Ba3Sn2N2 [P21/m] by ML-DFT-r2SCAN → phonon-limited resistivity at 300 K 60 μΩ cm
Hf5Ti2N8 [C2/m] by ML-DFT (LDA) → shear modulus 180 GPa
TaV5SiRu2 [P4/mbm, #127] by ML-DFT-r2SCAN → bulk modulus 238 GPa
BaHfN2(001) surface [P4/nmm, #129] by ML-DFT-r2SCAN → ionization energy 2.1 eV